A machine-learned model estimated all of the following values to approximate the stated functional; they are not calculations or measurements. Some random noise has been added.

For one N atom in an interstitial position bound to a vacancy decorated with one Ga on adjacent substitutional sites in Si, surrogate HSE06 gives the attachment energy (one extra neutral interstitial joining a neutral cluster, positive if bound) as about 4.4 eV.
For the interfacial work of separation (both surfaces relaxed, impurity retained by the one that binds it more strongly) of an interface holding Zr at 1/4 monolayer coverage between NiAl(110) and orthorhombic perovskite-type LaScO3(100) (remark: not checked against measurements), surrogate r2SCAN yields 1.0 J/m².
The surrogate r2SCAN result for the dopant segregation energy (best interface site relative to the semiconductor interior, negative if the interface is preferred) of substitutional In on the Si site at an interface site in the Ni3Ge/Si(110) stack (remark: an idealized interface) is about -0.83 eV.
What does surrogate HSE06 give for the pairing energy (isolated neutral defects minus neutral pair, positive if bound) of one Zr atom in place of a host La atom paired with interstitial H at nearest-neighbour distance in rhombohedral LaAlO3? 1.6 eV.
Modelling the nearest-neighbour configuration of C on the S sublattice and Bi on the S sublattice in monolayer WS2 with surrogate HSE06, one finds that the neutral-pair binding energy (positive when the pair is more stable than its separate neutral parts) is 1.0 eV.
The neutral-pair binding energy (positive when the pair is more stable than its separate neutral parts) obtained with surrogate HSE06 for the nearest-neighbour configuration of Cl at a site normally held by As and N at a site normally held by As in GaAs (F-43m) is about 0.4 eV.
The predicted dopant segregation energy (best interface site relative to the semiconductor interior, negative if the interface is preferred) for an interface between Tm (hcp) and SiGe(001) containing the Cu_i defect (remark: an idealized interface), using surrogate r2SCAN, is about -1.8 eV.
Surrogate r2SCAN segregation energy per atom (most stable interface position minus a position inside the semiconductor) for Te at a site normally held by Ge sitting between the Hf5Si3 (Mn5Si3 type) film and the Ge(111) surface (remark: an idealized interface): -2.0 eV.
